Estimates, from a fitted model

For each compound: ML-estimated Hill shear modulus [GPa]; ML-estimated enthalpy of formation ΔH_f [eV/atom]; ML-estimated coefficient of thermal conductivity [W/(m K)]; ML-estimated mean atomic volume [Å³]
Nb2B0.7C0.3S: 111 -0.9 18 13.85
EuCo1.93Ni0.07As2: 41.5 -0.70 10 17.23
La0.6Y0.4N0.94: 74 -1.7 3.5 17.04
La2Ni9: 57 -0.27 32 14.57
OW2: 116 -0.60 18 12.56
NOSc3Se2: 48.3 -2.4 3.4 17.33
Al0.55Pt3.45: 75 -0.37 31 14.77
Ti0.2Nb0.8C0.97 (space group Fm-3m): 210 -0.80 43 10.90
Fe0.8775Co2.0475Ca0.081Mg0.069Al1.9Si3O12: 95 -2.7 4.1 9.68
Be3CdCsF9: 18.8 -3.3 1.6 14.68
Fe0.4Sb1.6Te3: 18.8 -0.13 1.0 30.3
HNd2O8Rh2Y: 62 -2.6 2.1 12.03
Ti3GeSi2: 95 -0.75 11 15.24
AlHf3N2: 115 -1.4 9 14.16
Fe2.925Sr0.0737Ca0.0073Mg0.069Al1.9Si3O12: 94 -2.8 4.3 9.61
Ti0.97Ga0.03: 46.6 -0.06 17 17.44
H7Na5Ni: 16.1 -0.22 2.8 12.70
Nd2Zn2Cd3SeO7: 43.2 -2.1 2.4 15.07
SnY3: 32.4 -0.56 5.6 29.1
Ga6P: 35.9 -0.13 17 20.3
BaFe2Gd2O7: 70 -2.9 3.2 13.14
C4Ca2FeO12Pb: 34.2 -2.0 2.0 11.75
KF0.92I0.08: 14.3 -2.9 3.3 21.4
Li0.85Na0.15F: 41.7 -3.2 6.2 8.95
AlCrO3: 141 -2.9 8 9.02
AgI3Ti: 8.6 -0.73 0.46 32.5
NaFe0.32Cu0.68As (space group Ibam): 20.9 -0.36 2.5 19.51
Se0.99Te0.01S2: 7.0 0.01 1.8 26.1
Zn0.74Fe0.18Mg0.08Al1.9Sc0.1O4: 100 -3.1 6.7 9.68
Sn3PdC2: 41.7 0.13 18 17.72
BrFeO4: 22.4 -0.53 3.1 14.31
SbTe: 18.3 -0.12 1.0 31.7